Estimated by a model fitted to DFT

ZnCN₂ (110) with a RbBr (110) overlayer
functional: ML-predicted r2SCAN+rVV10
work of separation: 0.38 J/m²

InGaAs₂ (100) [zincblende (110)] with a LaGa₂ (101̄1) overlayer
functional: ML-predicted r2SCAN+rVV10
remark: this method failed a lab check: work of separation
work of separation: 1.48 J/m²

CuSe₂ (010) with a CuAl (001) overlayer
functional: ML-predicted r2SCAN+rVV10
work of separation: 1.56 J/m²

PrAlO₃ (011̄2) with an Y₃TaO₇ (010) overlayer
functional: ML-predicted r2SCAN+rVV10
work of separation: 2.02 J/m²

Bi₂Te₂S (0001) with an As (0001) overlayer
functional: ML-predicted r2SCAN+rVV10
remark: this method failed a lab check: work of separation
work of separation: 0.28 J/m²

CaS (100) with a CuGaO₂ (011̄2) overlayer
functional: ML-predicted r2SCAN+rVV10
work of separation: 0.68 J/m²

Ca(001) on LaScO3(010) (orthorhombic perovskite structure)
functional: ML-predicted r2SCAN+rVV10
remark: this method failed a lab check: a work of adhesion's change between two substrates
work of separation: 1.72 J/m²

LaBi (100) with an Au (100) overlayer
functional: ML-predicted r2SCAN+rVV10
work of separation: 1.79 J/m²

Au (111) coating on B-terminated MgB₂ (0001) (aluminium diboride structure)
functional: ML-predicted r2SCAN+rVV10
remark: this method has passed no lab check, and failed one on pairs that react
work of separation: 2.88 J/m²

Hf (0001) coating on TiO2-terminated BaTiO₃ (001) (cubic perovskite structure)
functional: ML-predicted r2SCAN+rVV10
remark: this method failed a lab check: a work of adhesion's change between two substrates
work of separation: 3.3 J/m²

Sc₄C₃ (110) with a CaAg (111) overlayer
functional: ML-predicted r2SCAN+rVV10
remark: this method failed a lab check: work of separation
work of separation: 1.68 J/m²

Fm-3m Rh(110) on P4/mbm YB4(110)
functional: ML-predicted r2SCAN+rVV10
work of separation: 4.69 J/m²

TmAu (111) with an YNi₂ (111) overlayer
functional: ML-predicted r2SCAN+rVV10
work of separation: 3.26 J/m²

Fm-3m Al(100) on Pm-3m BaMoO3(110)
functional: ML-predicted r2SCAN+rVV10
work of separation: 1.49 J/m²

TiRe (100) with a Pd₂Si (101̄0) overlayer
functional: ML-predicted r2SCAN+rVV10
work of separation: 4.39 J/m²

Os (101̄1) with a MnAs (101̄0) overlayer
functional: ML-predicted r2SCAN+rVV10
work of separation: 3.46 J/m²